Approximate values: calculated results with some random noise added.

Method: approximate HSE06 + SOC; property: conduction band lineup (GaSb measured from In0.1875Al0.625Ga0.1875Sb); structure: the junction between In0.1875Al0.625Ga0.1875Sb and GaSb, strained to GaSb (001); value: about -0.32 eV.
Approximate HSE06 + SOC | the junction between GaAs and AlGaAs (Al content 12.5%), strained to GaAs (110) | conduction band lineup (Al0.125Ga0.875As measured from GaAs) | -0.1 eV
Estimated conduction band lineup (InAs0.375P0.625 measured from InAs0.125P0.875) for InAs0.125P0.875/InAs0.375P0.625 on InP(001) (approximate HSE06 + SOC): -0.2 eV.
With exchange and correlation described by approximate HSE06 + SOC, the conduction band lineup (AlAs0.625P0.375 measured from Al0.875Ga0.125As0.625P0.375) for the junction between Al0.875Ga0.125As0.625P0.375 and AlAsP (P content 37.5%), strained to GaAs (001) is -0.21 eV.
Estimated conduction band lineup (MgS0.25Se0.5625Te0.1875 measured from Zn0.0625Cd0.9375S) for Zn0.0625Cd0.9375S/MgS0.25Se0.5625Te0.1875 on InP(001) (approximate HSE06 + SOC): about 1.00 eV.
Based on approximate HSE06 + SOC, the conduction band lineup (In0.0625Ga0.9375As0.25Sb0.75 measured from In0.0625Ga0.9375Sb) for the junction between InGaSb (In content 6.25%) and In0.0625Ga0.9375As0.25Sb0.75, strained to InAs (001) is estimated at -0.44 eV.
The table lists the approximate HSE06 + SOC conduction band lineup (ZnS0.4375Se0.1875Te0.375 measured from In0.25Ga0.75As0.9375P0.0625) for the junction between In0.25Ga0.75As0.9375P0.0625 and ZnS0.4375Se0.1875Te0.375, strained to GaAs (110) (remark: this method failed a lab check: barrier for electrons) as about 0.49 eV.
Approximate HSE06 + SOC | the junction between AlGaAs (Al content 50%) and AlGaAs (Al content 93.75%), strained to GaAs (001) | conduction band lineup (Al0.9375Ga0.0625As measured from Al0.5Ga0.5As) | -0.4 eV
In this work, the conduction band lineup (Zn0.0625Cd0.75Mg0.1875Te measured from MgS0.125Te0.875) for the junction between MgSTe (Te content 87.5%) and Zn0.0625Cd0.75Mg0.1875Te, strained to CdTe (110) at the approximate HSE06 + SOC level is -0.66 eV.
If approximate HSE06 + SOC is used for the junction between AlN and AlGaN (Al content 68.75%), strained to AlN (0001), the resulting conduction band lineup (Al0.6875Ga0.3125N measured from AlN) is -0.2 eV.
The conduction band lineup (Si0.6875Ge0.3125 measured from Si0.4375Ge0.5625) that approximate HSE06 + SOC assigns to the junction between SiGe (Ge content 56.25%) and SiGe (Ge content 31.25%), strained to Si (001) is -0.02 eV.
